Machine-learning estimates, not calculations

Task: estimate the estimated HSE06 result for the C_O substitutional defect directly beside the Lu_Hf substitutional defect in Hf0.5Zr0.5O2 in hafnia's polar orthorhombic form, with Hf and Zr in alternate (001) planes (remark: shallow levels aren't counted).
Answer: ε(+5/+3) above the valence band maximum 2.62 eV

Task: estimate the ML-estimated HSE06 result for the As_Si-Mg_Si complex in 4H-SiC (space group P63mc) (remark: shallow levels aren't counted).
Answer: transition level above valence band (0/-1) 0.8 eV

Q: What does ML-HSE06 give for N on O's site next to Sc on La's site in hexagonal La2O3 (remark: shallow levels aren't counted)?
A: The +4/+3 thermodynamic level (from VBM) is 1.75 eV.

Q: What does ML-estimated HSE06 give for the Hf_Ga-V_N complex in wurtzite GaN (remark: shallow levels aren't counted)?
A: The transition level above valence band (+2/+1) is 2.14 eV.

Task: estimate the ML-predicted HSE06 result for the nearest-neighbour pair of P at a site normally held by Hf and Zr occupying one Hf site in hafnon, HfSiO4 (remark: shallow levels aren't counted).
Answer: transition level for -1/-3 relative to the VBM 5.81 eV

Task: estimate the ML-estimated HSE06 result for an extra, interstitial Be atom beside a C atom occupying an O site in polar orthorhombic HfO2 (remark: shallow levels aren't counted).
Answer: -2/-4 ionization level above the VBM 5.82 eV

Task: estimate the ML-estimated HSE06 result for gallium-site silicon complexed with interstitial vanadium in beta-gallium sesquioxide (remark: shallow levels aren't counted).
Answer: transition level above valence band (+3/+2) 2.85 eV

Q: What does ML-HSE06 give for the 1NN complex of the N-on-As substitution with a single F interstitial in CuAu-I ordered InGaAs2 (an ordered alloy) (remark: shallow levels aren't counted)?
A: The ε(+1/-1) − E_V is 0.24 eV.

Task: estimate the ML-HSE06 result for Pd on Si's site next to interstitial Cr in diamond cubic Si (remark: shallow levels aren't counted).
Answer: transition level above valence band (+1/0) 0.36 eV

Q: What does ML-predicted HSE06 give for the Ta_Mo-Zn_Mo pair in bulk 2H-MoS2 (remark: shallow levels aren't counted)?
A: The 0/-1 ionization level above the VBM is 0.14 eV.

Q: What does ML-predicted HSE06 give for a complex of a N_O substitution and sulfur at an oxygen site in InGaZnO4 (space group P2/m) (an ordered alloy) (remark: shallow levels aren't counted)?
A: The +2/+1 charge-state transition energy above the VBM is 1.27 eV.

Q: What does estimated HSE06 give for a single Sn atom replacing Al in the first coordination shell of the Ge-on-Al substitution in corundum (Al2O3) (remark: shallow levels aren't counted)?
A: The location of ε(+2/0) above the valence band edge is 4.99 eV.